Output of a DFT surrogate for materials that may not exist.

Within ML-r2SCAN, the (101) surface of LaY2H6 (Immm) is found to have a work function of 2.58 eV.
Within ML-r²SCAN, quasi-harmonic to first order, MgCo3Ag2 (C2/m) is found to have a mean linear thermal expansion coefficient at 300 K from r2SCAN of 16.6 10⁻⁶/K.
Within ML-r²SCAN+rVV10, a (0001) slab of Sb₂TeSe₂ (R3̄m, rhombohedral) is found to have an IP of 5.51 eV.
Within ML-r²SCAN with HSE06 band edges, an OsB₂ contact to c-BN(110) (remark: this method failed a lab check) is found to have an n-type SBH of 2.88 eV.
TaScLa₂O₇ (Cmcm, orthorhombic) was studied in ML-HSE06, where its electronic contribution to the dielectric constant equals 4.27.
an amorphous Si₀.₅Hf₀.₅O₁.₇₁N₀.₁₉ gate dielectric on GaN was studied in ML-r²SCAN with hybrid band edges (remark: a learned potential made the glass; this method failed a lab check), where its electron injection barrier equals 2.68 eV.
an amorphous Ac₀.₉Mg₀.₁N₁.₄₅ gate dielectric on 4H-SiC was studied in ML-r²SCAN with hybrid band edges (remark: a learned potential made the glass; this method failed a lab check), where its electron injection barrier equals -0.72 eV.
Within ML-r²SCAN+rVV10 with HSE06 band edges, orthorhombic ScGe₂(010)/tetragonal Ag₂BaGeS₄(001) (remark: this method failed a lab check) is found to have an n-type SBH of 0.47 eV.
Within ML-r2SCAN, Ba5Al9Zn9Rh (R-3m) is found to have a room-temperature resistivity of 63 μΩ·cm.
YLaSe₃ (Pmn2₁, orthorhombic) was studied in ML-r²SCAN+rVV10, where its electron effective mass equals 0.48 m_e.
amorphous In72Sn16Co12 oxide was studied in ML-r²SCAN+rVV10 (remark: a learned potential made the glass), where its E equals 110 GPa.
Co₄Ga₂AlHf₂ (Cm, monoclinic) was studied in ML-r2SCAN, where its plasma energy ħω_p equals 2.51 eV.
Within ML-r2SCAN, Cd2Si5O12 (P21) is found to have a static dielectric constant of 6.09.
CuCaPO₄ (Imma, orthorhombic) was studied in ML-r2SCAN, where its shear modulus equals 35.9 GPa.
A Cl-on-O substitution in LuSiO (R3̄m, rhombohedral) (at the defect's most favorable μ limit) was studied in ML-r²SCAN with HSE06 band edges (remark: further charges may be stable), where its formation energy for E_F in the middle of the band gap equals 2.15 eV.
P2/c ScTaO4(110) on F-43m SiC(110) was studied in ML-r²SCAN+rVV10 with HSE06 band edges, where its band offset VBM(ScTaO₄) − VBM(SiC) equals -2.65 eV.